YZrNi2 in P4/mmm
functional: ML-r2SCAN meta-GGA
ωp,max: 5.24 eV

ScZrAs2 in I41/amd
functional: ML-r2SCAN meta-GGA
ωp,max: 4.82 eV